Learned estimates of DFT results for possibly hypothetical materials (not first-principles results):

ML-r²SCAN+rVV10 gives Mo$_2$N(001) [I4$_1$/amd] on top of AgLaOS(102) [P4/nmm] an interface dipole of 0.38 eV.

ML-r²SCAN+rVV10 predicts that VTc(111) [Pm$\bar{3}$m] on top of NaTlO$_2$(10$\bar{1}$4) [R$\bar{3}$m] has an interface dipole of 0.39 eV.

ML-r²SCAN+rVV10 predicts that NdOCl(001) [P4/nmm] on top of SrCO$_3$(001) [Pnma] has an interface dipole of 0.57 eV.

ML-r²SCAN+rVV10 gives CuAlSe$_2$(103) [I$\bar{4}$2d] on top of Pr$_2$O$_3$(0001) [P$\bar{3}$m1] an interface dipole of 1.51 eV.

ML-r²SCAN+rVV10 predicts that Sb(0001) [R$\bar{3}$m] on top of Mg$_2$Sn(110) [Fm$\bar{3}$m], coincidence cell 2 has an interface dipole of 0.31 eV.

ML-r²SCAN+rVV10 gives SmSF(001) [P4/nmm] on top of CaS(100) [Fm$\bar{3}$m], coincidence cell 2 an interface dipole of 1.05 eV.

ML-r²SCAN+rVV10 gives Ba$_2$NF(01$\bar{1}$2) [R$\bar{3}$m] on top of Mg$_2$Sn(110) [Fm$\bar{3}$m] an interface dipole of -2.52 eV.

ML-r²SCAN+rVV10 gives Al(111) [Fm$\bar{3}$m] on top of NaN$_3$(01$\bar{1}$2) [R$\bar{3}$m] an interface dipole of 1.52 eV.

ML-r²SCAN+rVV10 gives Li$_2$O(111) [Fm$\bar{3}$m] on top of MgV$_2$O$_6$(001) [C2/m] an interface dipole of -1.41 eV.

ML-r²SCAN+rVV10 gives LuNbO$_4$(010) [C2/c] on top of FeP$_2$(010) [Pnnm] an interface dipole of -0.54 eV.

ML-r²SCAN+rVV10 gives Al$_2$Ge$_2$O$_7$(11$\bar{1}$) [C2/c] on top of Bi$_4$Ge$_3$O$_{12}$(110) [I$\bar{4}$3d], coincidence cell 2 an interface dipole of 0.89 eV.

ML-r²SCAN+rVV10 gives V(110) [Im$\bar{3}$m] on top of InAs(110) [F$\bar{4}$3m] an interface dipole of 0.71 eV.